Crystal  Space group  Method  Energy separation to the next valence band of the same spin [eV]
Cs2MoBr4I2  No. 12  ML-r2SCAN+U+rVV10  0.037
Li2PaUO6  No. 148  ML-r2SCAN meta-GGA  1.830
RbVSnS4  No. 19  ML-r2SCAN+rVV10  0.001
Ba4Ti3IrO12  P4/m  ML-r2SCAN meta-GGA  0.022
Hf3H8CuN2O6  No. 19  ML-r2SCAN+U+rVV10  0.007
CdGdO3  P-1  ML-r2SCAN+U  0.072
SnAlCrO4  No. 76  ML-r2SCAN+U  0.050
GaTi2VO8  No. 51  ML-r2SCAN+rVV10  0.157